At the ML-r²SCAN+rVV10 level, Fe3Pd2Sb10 (P3m1) shows a predicted band gap of 0.00 eV.

At the ML-r²SCAN+rVV10 level, the tetragonal Ag3IrF7(101) surface (I41md, tetragonal) shows a surface energy of 0.47 J/m2.

According to ML-DFT-r2SCAN, a dilute W impurity in copper has a heat of solution from its element of 2.58 eV.

According to ML-r²SCAN+rVV10, InAs(100) (F-43m) on Nb3Si(100) (P42/n), lattice match 3 (remark: this method failed a lab check) has a work of separation of 2.98 J/m².